These calculated values have been blurred a little, so none is exact

1. zinc-blende ZnSe, nearest-neighbour pair of the Zn monovacancy and a single H interstitial: approximate HSE06 (remark: the host may rearrange around v_Zn–H_i(+1); the host may rearrange around v_Zn(+1)) binding energy evaluated at the valence band's top 1.41 eV
2. zircon, ZrSiO4, interstitially diffusing S carrying total charge +2: approximate r2SCAN rate-limiting migration barrier (along [0 0 1]) 2.22 eV
3. alpha-quartz SiO2 (space group P3221), carbon in place of one oxygen atom: approximate HSE06 E(0/-1) − E_VBM 5.09 eV
4. β-Ga2O3, F substituting for O paired with an empty Ga lattice site at nearest-neighbour distance: approximate HSE06 (remark: v_Ga(+2) can rearrange into a lower defect; the host may rearrange around v_Ga(+2); v_Ga can rearrange into a lower defect) binding energy (positive if they attract) (Fermi level at the host's own trapped hole's level) -0.91 eV
5. c-BN, S on N's site next to Si on B's site: approximate HSE06 defect-pair binding energy for S_N(+1) + Si_B(-1) → S_N–Si_B(0) 0.32 eV
6. silicon, nearest-neighbour pair of the F interstitial and Ge occupying one Si site: approximate HSE06 binding energy for E_F pinned at mid-gap -0.23 eV
7. tetragonal SrTiO3 (space group I4/mcm), substitutional fluorine on the oxygen sublattice paired with substitutional scandium on the titanium sublattice: approximate HSE06 (remark: sensitive to the host's soft mode; the perfect host can distort, which the reference lacks) binding energy (positive if they attract) (Fermi level at the host's own trapped hole's level) -0.23 eV
8. corundum (Al2O3), single Si atom replacing Al and Ti at a site normally held by Al on neighbouring sites: approximate HSE06 ε(-2/-3) measured down from the conduction band edge 0.12 eV
9. germanium, Sb substituting for Ge next to a single Si atom replacing Ge: approximate HSE06 energy gain upon Sb_Ge(+1) + Si_Ge(0) → Sb_Ge–Si_Ge(+1) -0.04 eV
10. wurtzite GaN, Si on Ga's site next to interstitial F: approximate HSE06 (remark: F_i can rearrange into a lower defect) complex binding energy, Si_Ga(+1) + F_i(-1) → Si_Ga–F_i(0) 0.67 eV
11. C (space group Fd-3m), interstitial C next to interstitial H: approximate HSE06 binding energy with the Fermi level at the conduction band's bottom 2.47 eV
12. zinc-blende GaAs, C on As's site next to C on As's site: approximate HSE06 binding energy (attraction positive) for C_As(-1) + C_As(-1) → C_As–C_As(-2) -0.34 eV
13. 4H-SiC, complex of substitutional B on the Si site and the Be_Si substitutional defect at nearest-neighbour separation: approximate HSE06 binding energy (positive if they attract) (B_Si(-1) + Be_Si(-1) → B_Si–Be_Si(-2)) 0.22 eV
14. hexagonal La2O3, single O vacancy adjacent to N occupying one O site: approximate HSE06 (remark: a level of N_O–v_O may be missing) fixed-charge binding energy for N_O(-1) + v_O(+2) → N_O–v_O(+1) 0.16 eV
15. bulk 2H-MoS2, Nb_Mo substitutional defect as a nearest neighbour of a vacancy on the S sublattice: approximate HSE06 energy gain upon Nb_Mo(-1) + v_S(-1) → Nb_Mo–v_S(-2) -0.65 eV
16. monoclinic HfO2, Ta occupying one Hf site and one N atom in an interstitial position side by side: approximate HSE06 (remark: Ta_Hf–N_i can rearrange into a lower defect; N_i(-3) can rearrange into a lower defect; the host may rearrange around N_i(-3); N_i can rearrange into a lower defect) equilibrium binding energy at the conduction band's bottom -0.4 eV
17. wurtzite ZnO, Si-on-Zn substitution with a single Si atom replacing Zn as its nearest neighbour: approximate HSE06 (remark: Si_Zn–Si_Zn(+4) may not be converged) binding energy (positive if they attract) (between neutral defects) -2.23 eV
18. CuAu-I ordered InGaAs2 (space group P-4m2), C on the As site paired with Sn at an In site, an ordered alloy: approximate HSE06 neutral-state association energy 1.24 eV
19. crystalline InGaZnO4, with Ga and Zn ordered in rows, vacant Ga site immediately neighbouring Zn substituting for Ga: approximate HSE06 (remark: Zn_Ga–v_Ga(+1) can rearrange into a lower defect; the host may rearrange around Zn_Ga–v_Ga(+1); the host may rearrange around v_Ga(0); v_Ga can rearrange into a lower defect) association energy for Zn_Ga(+1) + v_Ga(0) → Zn_Ga–v_Ga(+1) 1.45 eV
20. YOF, Pd atom at an interstitial site with charge 0, rhombohedral: approximate HSE06 energy barrier for diffusion (excluding formation) (within the (0 0 1) plane) 1.92 eV
21. hafnon, HfSiO4, F_O-Ti_Hf complex: approximate HSE06 fixed-charge binding energy for F_O(0) + Ti_Hf(-1) → F_O–Ti_Hf(-1) 1.24 eV
22. Ir, Nb_Ir bound to a nearest-neighbour Ir vacancy, fcc: approximate r2SCAN kinetic barrier to long-range diffusion (in all three dimensions) 2.93 eV
23. argutite (GeO2), Sb substituting for Ge and As occupying one Ge site on neighbouring sites: approximate HSE06 complex binding energy with E_F at the valence band's top -0.24 eV
24. ZnTe (space group F-43m), interstitial boron diffusion, zinc-blende, charge -1: approximate HSE06 migration barrier (in all three dimensions) 0.82 eV
25. HfZrO4 (space group Pc), nearest-neighbor pair of fluorine on the oxygen site and carbon replacing an oxygen atom, an ordered alloy: approximate HSE06 binding energy (positive if they attract) (C_O(0) + F_O(+1) → C_O–F_O(+1)) 0.55 eV
26. m-ZrO2, Mg on Zr's site next to Ta on Zr's site: approximate HSE06 neutral binding energy 2.96 eV
27. zinc-blende InP, single P atom replacing In directly beside Be on the In sublattice: approximate HSE06 binding energy (attraction positive) for Be_In(-1) + P_In(+1) → Be_In–P_In(0) 0.45 eV
28. litharge-type SnO, Fe interstitial carrying total charge +1, unpaired electrons: 3: approximate r2SCAN rate-limiting migration barrier (within the (0 0 1) plane) 0.42 eV
29. β-Si3N4, Si_N-V_N complex: approximate HSE06 binding energy of the complex formed via Si_N(-1) + v_N(-2) → Si_N–v_N(-3) 0.92 eV
30. zinc-blende BAs, C on As's site next to interstitial H: approximate HSE06 binding energy for C_As(-1) + H_i(0) → C_As–H_i(-1) 1.26 eV
31. rhombohedral LaAlO3 (space group R-3c), N_O substitutional defect immediately neighbouring F on the O sublattice: approximate HSE06 E_C − ε(+1/0) 3.48 eV
32. sinoite (Si2N2O), Al_Si-Al_Si pair: approximate HSE06 transition level for +1/0 relative to the VBM 0.09 eV